amorphous Fe69B16P9Co6 / ML-r²SCAN (remark: a learned potential made the glass; the modulus is about 15% above a fully relaxed glass's) / E-modulus 167 GPa
non-crystalline SiAsSe (atomic ratio Si:As:Se = 34:38:28) / ML-r2SCAN+rVV10 (remark: a learned potential made the glass) / E-modulus 30 GPa
non-crystalline Zr–Al–Te–O–N (26.9 at.% Zr, 10.8 at.% Al, 2.4 at.% Te, 29.9 at.% O and 29.9 at.% N) / ML-r2SCAN+rVV10 (remark: a learned potential made the glass) / E-modulus 147 GPa
non-crystalline AsSbTeSe (atomic ratio As:Sb:Te:Se = 21:8:27:44) / ML-r2SCAN+rVV10 (remark: a learned potential made the glass) / E-modulus 17 GPa
non-crystalline GaSbTeSe (atomic ratio Ga:Sb:Te:Se = 10:24:60:6) / ML-r2SCAN+rVV10 (remark: a learned potential made the glass) / E-modulus 22 GPa
non-crystalline Al–B–O–N (25.3 at.% Al, 16.1 at.% B, 51.6 at.% O and 7 at.% N) / ML-r2SCAN+rVV10 (remark: a learned potential made the glass) / E-modulus 123 GPa
non-crystalline TaGeSbTe (atomic ratio Ta:Ge:Sb:Te = 11:34:17:38) / ML-r2SCAN+rVV10 (remark: a learned potential made the glass) / E-modulus 35 GPa
amorphous Zr76B14Ti10 / ML-r²SCAN (remark: a learned potential made the glass; the modulus is about 15% above a fully relaxed glass's) / E-modulus 78 GPa